Ra2Hf3O8 (C2/m), temperature: 300 K; ML-DFT (r2SCAN); phonon thermal diffusivity: 2.6 mm²/s
Mn(NO3)2 (P21/c), at 300 K; ML-r²SCAN+U; phonon thermal diffusivity: 0.9 mm²/s
LiInF4 (I41/a), temperature: 300 K; ML-DFT (r2SCAN); phonon thermal diffusivity: 1.2 mm²/s
Cu2WS4 (I-42m), at 300 K; ML-r²SCAN+rVV10; phonon thermal diffusivity: 4 mm²/s
zinc silicon arsenide (ZnSiAs2) (C222), temperature: 300 K; ML-r²SCAN+rVV10; phonon thermal diffusivity: 11 mm²/s
MgSeO4 (Pnma), at 300 K; ML-DFT (r2SCAN); phonon thermal diffusivity: 1.3 mm²/s
RbMgAlP2 (P21/c), temperature: 300 K; ML-DFT (r2SCAN); phonon thermal diffusivity: 2.4 mm²/s
Ba2SrGe2O7 (P-421m), temperature: 300 K; ML-DFT (r2SCAN); phonon thermal diffusivity: 0.6 mm²/s
Ba2SSe4 (P21/m), temperature: 300 K; ML-r²SCAN+rVV10; phonon thermal diffusivity: 0.8 mm²/s
BaSc2CoS5 (Cm), temperature: 300 K; ML-DFT (r2SCAN); phonon thermal diffusivity: 1.1 mm²/s
Cs2Cu3P4O12F4 (P21/c), at 300 K; ML-DFT (r2SCAN); phonon thermal diffusivity: 0.4 mm²/s
HoO(NO3) (Aem2), temperature: 300 K; ML-r²SCAN+U; phonon thermal diffusivity: 0.9 mm²/s